ML-r2SCAN+rVV10 with HSE06 band edges predicts that AlWO4(20-1) on Ba3GeO(010) has a valence band lineup (AlWO4 measured from Ba3GeO) of -1.97 eV. ML-HSE06 hybrid DFT predicts that a (101)-oriented cobalt(III) oxide surface (space group #60) (from the bulk band edges) has a valence band maximum below the vacuum level of 7.34 eV. ML-r2SCAN+rVV10 gives a neutral Te vacancy in SrLuAgTe3 (space group Cmcm) (Te-rich) an E_form of 2.40 eV. ML-r2SCAN meta-GGA gives a (131)-oriented BaPtBiAs surface (space group #63) a vacuum work function of 3.58 eV. ML-r2SCAN+rVV10 gives Cu3H25C22NO19 (space group #5) a rigidity modulus of 11.1 GPa. ML-r2SCAN meta-GGA gives Na6Al3B3Se8S4 (space group #1) a bulk modulus B of 28.9 GPa. an ML model of a learned potential predicts that amorphous Si72Al25Ti3 oxide has a ρ_mass of 2.29 g/cc. ML-r2SCAN meta-GGA predicts that KMg2RhSb3O11(OH) (space group #2) has a heat of formation of -1.80 eV atom⁻¹. ML-DD-RSH-CAM gives the V_O defect in SnPO2 (space group #194) (remark: further charges may be stable) a (0/−) thermodynamic transition level above the valence band edge of 1.33 eV. ML-HSE06 + SOC gives the junction between GaSb0.8125As0.1875 and Ga0.25In0.75As on a (110) InP substrate (remark: this method failed a lab check) a conduction band lineup (In0.75Ga0.25As measured from GaAs0.1875Sb0.8125) of -0.76 eV. ML-HSE06 hybrid DFT predicts that MnTi4GeO12 (space group Cmmm) has an estimated band gap of 2.47 eV. ML-r2SCAN+rVV10 gives MgAl2O4(001) covered by Mg(0001) (remark: this method failed a lab check) an ideal work of separation (W_sep) of 0.46 J/m². ML-r2SCAN with HSE06's shift gives a-Zn–Ge–W–P–O (14 at.% Zn, 10.8 at.% Ge, 8 at.% W, 2.1 at.% P and 65 at.% O) (remark: a learned potential made the glass; this method failed a lab check) an estimated Tauc-plot optical bandgap of 4.33 eV. ML-HSE06 hybrid DFT predicts that a (1-10)-oriented Si11H10Cl2CuIN2S2 surface (space group #2) (from the bulk band edges) has a valence band maximum below the vacuum level of 5.70 eV. ML-r2SCAN+rVV10 gives Hf24Ge7SiO64 (space group P-42m) a bulk modulus B of 226 GPa. ML-r2SCAN with HSE06 band edges gives As on Al's site in AlAs (space group F-43m) (in the growth that favours it most) (remark: further charges may be stable) a formation energy with the Fermi level at midgap of 1.44 eV. ML-r2SCAN meta-GGA gives a (111)-oriented CePdGa surface (space group #62) a vacuum work function of 3.05 eV. ML-r2SCAN meta-GGA gives the V_Sc^0 defect in Sc2AgGa2 (space group #127) (scandium-rich environment) an E_form of 2.90 eV. ML-HSE06 on a learned potential's paths predicts that migration of the Mg interstitial in ordered Cd0.2Mg0.8S (space group #160) (ion charge: 2, path: the easiest) has a migration energy barrier of 0.97 eV. ML-r2SCAN+U predicts that BaCdNiF6 (space group #163) has a heat of formation of -2.98 eV atom⁻¹. ML-r2SCAN+rVV10 with HSE06 band edges gives B2O3(01−11) covered by Ta(110) an electron injection barrier of 3.28 eV. ML-r2SCAN+U gives BaPt(AsO4)2 (space group #12) (calculated at 300 K) a kL (no isotope scattering) of 1.95 W/(m K). ML-r2SCAN+rVV10 gives polar orthorhombic hafnia-structured HfO2(110) covered by CuAu(101) (remark: this method failed a lab check) an ideal work of separation (W_sep) of 1.24 J/m². ML-r2SCAN meta-GGA predicts that Zr4Tl7Co2Pd29Rh10 (space group #123) has a heat of formation of -0.30 eV atom⁻¹.